Surrogate-model predictions

When a Ti3AlC(111)/CsCuO(010) stack is calculated with ML-r2SCAN+rVV10 (remark: this method failed a lab check: work of separation), the ideal work of separation is 0.76 J/m^2.